## InPSb (18.75% Sb)/InAsP (75% P) heterojunction, coherently strained to (001)-oriented InP
ML-HSE06 with spin–orbit coupling results
remark: this method failed a lab check
valence band discontinuity ΔEv (positive if higher in InP0.8125Sb0.1875): 0.33 eV

## AlGaAs (43.75% Al)/In0.5Al0.375Ga0.125P heterojunction, coherently strained to (001)-oriented GaAs
ML-HSE06 with spin–orbit coupling results
remark: this method failed a lab check
valence band discontinuity ΔEv (positive if higher in Al0.4375Ga0.5625As): 0.45 eV

## In0.1875Al0.6875Ga0.125N/InAlN (37.5% In) heterojunction, coherently strained to (10−10)-oriented Al0.1875Ga0.8125N
ML-HSE06 with spin–orbit coupling results
remark: this method failed a lab check
valence band discontinuity ΔEv (positive if higher in In0.1875Al0.6875Ga0.125N): -0.32 eV

## AlGaN (6.25% Al)/CdZnO (25% Cd) heterojunction, coherently strained to (0001)-oriented AlN
ML-HSE06 with spin–orbit coupling results
remark: this method failed a lab check
valence band discontinuity ΔEv (positive if higher in Al0.0625Ga0.9375N): -0.31 eV

## Hg0.1875Cd0.0625Mg0.75S0.875Se0.125/Al0.875Ga0.125As0.625Sb0.375 heterojunction, coherently strained to (001)-oriented In0.375Al0.625As
ML-HSE06 with spin–orbit coupling results
remark: this method failed a lab check
valence band discontinuity ΔEv (positive if higher in Hg0.1875Cd0.0625Mg0.75S0.875Se0.125): -1.80 eV

## AlAsP (62.5% P)/In0.4375Al0.5625As0.4375P0.5625 heterojunction, coherently strained to (001)-oriented In0.625Ga0.375P
ML-HSE06 with spin–orbit coupling results
remark: this method failed a lab check
valence band discontinuity ΔEv (positive if higher in AlAs0.375P0.625): -0.14 eV

## GaAsP (25% P)/InAlAs (75% In) heterojunction, coherently strained to (001)-oriented InP
ML-HSE06 with spin–orbit coupling results
remark: this method failed a lab check
valence band discontinuity ΔEv (positive if higher in GaAs0.75P0.25): 0.19 eV

## GaAsSb (50% Sb)/In0.0625Al0.875Ga0.0625As heterojunction, coherently strained to (001)-oriented InP
ML-HSE06 with spin–orbit coupling results
remark: this method failed a lab check
valence band discontinuity ΔEv (positive if higher in GaAs0.5Sb0.5): 0.75 eV

## In0.125Al0.625Ga0.25N/In0.125Al0.875N on ZnO(0001)
ML-HSE06 with spin–orbit coupling results
remark: this method failed a lab check
valence band discontinuity ΔEv (positive if higher in In0.125Al0.625Ga0.25N): 0.11 eV

## In0.25Ga0.75As0.625P0.375/GaP heterojunction, coherently strained to (001)-oriented GaAs
ML-HSE06 with spin–orbit coupling results
remark: this method failed a lab check
valence band discontinuity ΔEv (positive if higher in In0.25Ga0.75As0.625P0.375): 0.17 eV

## MgS0.4375Se0.5625/Al0.1875Ga0.8125Sb on ZnTe(001)
ML-HSE06 with spin–orbit coupling results
remark: this method failed a lab check
valence band discontinuity ΔEv (positive if higher in MgS0.4375Se0.5625): -2.34 eV

## AlAs0.1875P0.8125/AlAs0.3125P0.6875 on In0.25Al0.75As(001)
ML-HSE06 with spin–orbit coupling results
remark: this method failed a lab check
valence band discontinuity ΔEv (positive if higher in AlAs0.1875P0.8125): -0.04 eV

## SiSn (6.25% Sn)/CdMgS (12.5% Cd) heterojunction, coherently strained to (110)-oriented Ge
ML-HSE06 with spin–orbit coupling results
remark: this method failed a lab check
valence band discontinuity ΔEv (positive if higher in Si0.9375Sn0.0625): 2.32 eV

## InAs/InAlP (93.75% In) heterojunction, coherently strained to (001)-oriented InAs0.5P0.5
ML-HSE06 with spin–orbit coupling results
remark: this method failed a lab check
valence band discontinuity ΔEv (positive if higher in InAs): 0.42 eV

## Al0.375Ga0.625As0.875P0.125/ZnSe heterojunction, coherently strained to (110)-oriented InP
ML-HSE06 with spin–orbit coupling results
remark: this method failed a lab check
valence band discontinuity ΔEv (positive if higher in Al0.375Ga0.625As0.875P0.125): 0.75 eV

## GaAsSb (81.25% Sb)/In0.125Al0.125Ga0.75P heterojunction, coherently strained to (110)-oriented GaSb
ML-HSE06 with spin–orbit coupling results
remark: this method failed a lab check
valence band discontinuity ΔEv (positive if higher in GaAs0.1875Sb0.8125): 0.54 eV

## SiGe (43.75% Ge)/SiGe (25% Ge) heterojunction, coherently strained to (001)-oriented Ge
ML-HSE06 with spin–orbit coupling results
remark: this method failed a lab check
valence band discontinuity ΔEv (positive if higher in Si0.5625Ge0.4375): 0.09 eV

## Mg0.6875Zn0.25Cd0.0625Se/Hg0.375Cd0.625S0.25Te0.75 on CdTe(001)
ML-HSE06 with spin–orbit coupling results
remark: this method failed a lab check
valence band discontinuity ΔEv (positive if higher in Mg0.6875Zn0.25Cd0.0625Se): -0.88 eV

## GeSn (9.375% Sn)/In0.1875Al0.3125Ga0.5As heterojunction, coherently strained to (001)-oriented Al0.6875Ga0.3125As
ML-HSE06 with spin–orbit coupling results
remark: this method failed a lab check
valence band discontinuity ΔEv (positive if higher in Ge0.90625Sn0.09375): 0.88 eV

## AlGaAs (87.5% Al)/Zn0.9375Mg0.0625S0.1875Se0.8125 heterojunction, coherently strained to (001)-oriented GaAs
ML-HSE06 with spin–orbit coupling results
remark: this method failed a lab check
valence band discontinuity ΔEv (positive if higher in Al0.875Ga0.125As): 0.65 eV

## GaAs0.3125Sb0.6875/Ge on InP(001)
ML-HSE06 with spin–orbit coupling results
remark: this method failed a lab check
valence band discontinuity ΔEv (positive if higher in GaAs0.3125Sb0.6875): -0.11 eV

## In0.0625Ga0.9375As0.8125P0.1875/GaAs heterojunction, coherently strained to (001)-oriented GaAs
ML-HSE06 with spin–orbit coupling results
remark: this method failed a lab check
valence band discontinuity ΔEv (positive if higher in In0.0625Ga0.9375As0.8125P0.1875): -0.06 eV

## AlSb/InGaAs (68.75% In) heterojunction, coherently strained to (110)-oriented AlAs0.875Sb0.125
ML-HSE06 with spin–orbit coupling results
remark: this method failed a lab check
valence band discontinuity ΔEv (positive if higher in AlSb): 0.44 eV

## In0.8125Ga0.1875As0.625P0.375/In0.5Al0.5As0.25P0.75 heterojunction, coherently strained to (001)-oriented AlAs0.8125P0.1875
ML-HSE06 with spin–orbit coupling results
remark: this method failed a lab check
valence band discontinuity ΔEv (positive if higher in In0.8125Ga0.1875As0.625P0.375): 0.64 eV